# Approximate values from a learned model (not calculations)

Within ML-r²SCAN, the interface between ScNi₂ and BAs(001) is found to have an interfacial energy of 0.45 J/m².
Within ML-r²SCAN, the interface between Ti₂AlN and Ge(001) is found to have an interfacial energy of -0.28 J/m².
the interface between FeZn₁₃ and Si(110) was studied in ML-r²SCAN, where its interfacial energy equals 0.98 J/m².
the interface between Ti₃Pd₅ and 4H-SiC(0001̄) was studied in ML-r²SCAN, where its interfacial energy equals 1.48 J/m².
the interface between LaC₂ and ZnO(0001) was studied in ML-r²SCAN, where its interfacial energy equals -2.93 J/m².
Within ML-r²SCAN, the interface between Hf₂Pd and CdZnTe₂(001) is found to have an interfacial energy of 0.39 J/m².
Within ML-r²SCAN, the interface between V₃B₂ and AlAs(110) is found to have an interfacial energy of 1.76 J/m².
Within ML-r²SCAN, the interface between PtAl₂ and GaSb(110) is found to have an interfacial energy of 0.77 J/m².
the interface between YRh and β-Ga₂O₃(2̄01) was studied in ML-r²SCAN, where its interfacial energy equals -2.73 J/m².
Within ML-r²SCAN, the interface between HfGa₃ and β-Ga₂O₃(001) is found to have an interfacial energy of 0.31 J/m².
Within ML-r²SCAN, the interface between TiS and CdS(0001) is found to have an interfacial energy of -0.14 J/m².
Within ML-r²SCAN, PdTe on BeTe(001) is found to have an interfacial energy of 0.68 J/m².
NbCr2 on AlGaN2(0001) was studied in ML-r²SCAN, where its interfacial energy equals 1.04 J/m².
Within ML-r²SCAN, the interface between Ti₂Cu₃ and β-Ga₂O₃(100) is found to have an interfacial energy of -2.56 J/m².
the interface between MoIr₃ and ZnS(001) was studied in ML-r²SCAN, where its interfacial energy equals 1.94 J/m².
the interface between TiNi and Si(001), with Y segregated at the interface was studied in ML-r²SCAN, where its interfacial energy equals -0.22 J/m².
the interface between Mo and BAs(110) was studied in ML-r²SCAN, where its interfacial energy equals 1.55 J/m².
the interface between Sc₂Sb and ZnO(101̄0) was studied in ML-r²SCAN, where its interfacial energy equals -4.75 J/m².
the interface between La and Ga₂AsSb(001) was studied in ML-r²SCAN, where its interfacial energy equals -3.80 J/m².
Within ML-r²SCAN, the interface between YSi and AlGaN₂(0001̄) is found to have an interfacial energy of 0.53 J/m².
the interface between ScP and diamond(110) was studied in ML-r²SCAN, where its interfacial energy equals 4.17 J/m².
the interface between TiZn₃ and GaAs(110) was studied in ML-r²SCAN, where its interfacial energy equals 0.65 J/m².
Within ML-r²SCAN, the interface between Zr₂Ni and InP(110) is found to have an interfacial energy of -1.13 J/m².
YPb2 on 4H-SiC(000-1) was studied in ML-r²SCAN, where its interfacial energy equals 1.39 J/m².
Within ML-r²SCAN, the interface between Pt₂Te₃ and Ge(110) is found to have an interfacial energy of 0.44 J/m².
the interface between Pd₅In₃ and Ge(111) was studied in ML-r²SCAN, where its interfacial energy equals 0.45 J/m².
the interface between Zr₃Co and Si(110) was studied in ML-r²SCAN, where its interfacial energy equals -0.71 J/m².
Within ML-r²SCAN, the interface between Ho and AlN(101̄0) is found to have an interfacial energy of 0.36 J/m².
the interface between Ta₂Co and Si(110) was studied in ML-r²SCAN, where its interfacial energy equals 0.26 J/m².
the interface between ZrAl₃ and GaN(0001) was studied in ML-r²SCAN, where its interfacial energy equals -0.13 J/m².
the interface between WB₂ and 6H-SiC(0001̄) was studied in ML-r²SCAN, where its interfacial energy equals 1.38 J/m².
Within ML-r²SCAN, PtIn2 on CdSe(0001) is found to have an interfacial energy of 0.62 J/m².